Estimated by a model fitted to DFT

compound; method; remark; result
Zn(0001) [P6₃/mmc]/Ru₅Si₃(110) [Pbam] interface; ML-estimated r2SCAN+rVV10; -; ideal work of separation (W_sep) 3.11 J/m2
ZrOS(100) [P2₁3]/HfO₂(001) [P4₂/nmc] interface; ML-estimated r2SCAN+rVV10; -; ideal work of separation (W_sep) 2.04 J/m2
Pnma Pt3Ge2(101) on P63mc MgTe(10-10); ML-estimated r2SCAN+rVV10; this method failed a lab check: work of separation; ideal work of separation (W_sep) 0.95 J/m2
W₂B(001) [I4/mcm]/PtSb(10-10) [P6₃/mmc] interface; ML-estimated r2SCAN+rVV10; -; ideal work of separation (W_sep) 3.36 J/m2
YPt₂(111) [Fd-3m]/TbHg(111) [Pm-3m] interface; ML-estimated r2SCAN+rVV10; -; ideal work of separation (W_sep) 3.75 J/m2
Zr(10-10) [P6₃/mmc]/Os(0001) [P6₃/mmc] interface; ML-estimated r2SCAN+rVV10; -; ideal work of separation (W_sep) 5.05 J/m2
Fm-3m Th(111) on P42/mnm V8N(100); ML-estimated r2SCAN+rVV10; -; ideal work of separation (W_sep) 3.47 J/m2
P63/mcm Sc5Si3(10-10) on P-3m1 La2O2S(01-11); ML-estimated r2SCAN+rVV10; this method failed a lab check: work of separation; ideal work of separation (W_sep) 1.54 J/m2
YPtSb(110) [F-43m]/SrZrN₂(10-14) [R-3m] interface; ML-estimated r2SCAN+rVV10; -; ideal work of separation (W_sep) 1.09 J/m2
LaCd(100) [Pm-3m]/HfSi(110) [Pnma] interface; ML-estimated r2SCAN+rVV10; -; ideal work of separation (W_sep) 2.37 J/m2
Zr₃Te(100) [I-4]/Ca₃WO₆(001) [P2₁/c] interface; ML-estimated r2SCAN+rVV10; this method failed a lab check: work of separation; ideal work of separation (W_sep) 2.34 J/m2
Nb₂Se(001) [C2/m]/NdSe(100) [Fm-3m] interface; ML-estimated r2SCAN+rVV10; -; ideal work of separation (W_sep) 1.14 J/m2
CuPd(110) on Bi2O3(010) (bismite structure); ML-estimated r2SCAN+rVV10; this method failed a lab check: a work of adhesion's change between two substrates; separation work 0.91 J/m2
CuScO₂(10-10) [P6₃/mmc]/InN(11-20) [P6₃mc] interface; ML-estimated r2SCAN+rVV10; -; ideal work of separation (W_sep) 0.85 J/m2
MgCu₂(111) [Fd-3m]/Ca₂PI(0001) [R-3m] interface; ML-estimated r2SCAN+rVV10; this method failed a lab check: work of separation; ideal work of separation (W_sep) 0.39 J/m2
P42/mnm MoO2(101) on P4/mmm TiAl(110); ML-estimated r2SCAN+rVV10; -; ideal work of separation (W_sep) 3.14 J/m2
HfSi₂(010) [Cmcm]/Y₂Si₂O₇(110) [C2/m] interface; ML-estimated r2SCAN+rVV10; this method failed a lab check: work of separation; ideal work of separation (W_sep) 1.27 J/m2
P63/mmc MnTe(10-10) on P213 FeSi(110); ML-estimated r2SCAN+rVV10; -; ideal work of separation (W_sep) 1.27 J/m2
InBi(001) [P4/nmm]/GaF₃(10-14) [R-3c] interface; ML-estimated r2SCAN+rVV10; this method failed a lab check: work of separation; ideal work of separation (W_sep) 0.53 J/m2
LaPt₂(100) [Fd-3m]/Zr₅Ge₃(10-10) [P6₃/mcm] interface; ML-estimated r2SCAN+rVV10; -; ideal work of separation (W_sep) 3.17 J/m2
P6/mmm TaB2(10-12) on P42/mnm NiF2(110); ML-estimated r2SCAN+rVV10; this method failed a lab check: work of separation; ideal work of separation (W_sep) 1.66 J/m2
Cu(100) [Fm-3m]/Cs₂ZrCl₆(110) [Fm-3m] interface; ML-estimated r2SCAN+rVV10; this method failed a lab check: work of separation; ideal work of separation (W_sep) 0.34 J/m2
Al(001) in contact with Ta₃N₅(110); ML-estimated r2SCAN+rVV10; this method failed its lab check; separation work 1.38 J/m2
Fd-3m Ti2C(110) on I4/mmm Gd2BiO2(103); ML-estimated r2SCAN+rVV10; -; ideal work of separation (W_sep) 3.26 J/m2